Estimates, from a fitted model

# ML-estimated E_g [electron volts]; ML-estimated formation enthalpy per atom [eV/atom]
Rb2ZnSi2O6 is 6.19 -2.69
Sn0.03Ge0.97O2 is 4.59 -1.94
CsBa2Nb2.9Sb0.1O10 (P4/mmm) is 3.27 -3.01
Cs2O0.04S0.96Cl6 is 2.65 -1.24
barium aluminum bismuth sulfide (Ba3Al0.51Bi1.49S6) (P2_1/c) is 1.89 -1.61
holmium samarium gadolinium oxide (Ho0.8Sm0.2GdO3) is 5.50 -3.84
Gd1.7Be2Fe0.3GeO7 is 3.90 -3.01
praseodymium aluminum bismuth oxide (PrAl2BiO6) is 3.74 -2.96
Ag0.95Li0.05GaGeS4 (Fdd2) is 2.90 -0.60
Si0.74Zn0.99Ge0.252Cu1.96Sn0.028Se4 is 1.81 -0.49
Ca11Si2N10 is 2.40 -1.18
barium gallium hydride (BaGaH5) is 4.03 -0.32
Rb0.97K0.03C2AuN2 is 3.77 0.01
MoS0.1Se1.9 is 1.52 -0.80
ordered Cs0.5Rb0.5Cl (Fm-3m) is 8.12 -2.26
terbium samarium oxide (TbSm2O4) is 4.37 -3.76